RhGeTaO$_{6}$ in P-31c by ML-r2SCAN => shear modulus 117 GPa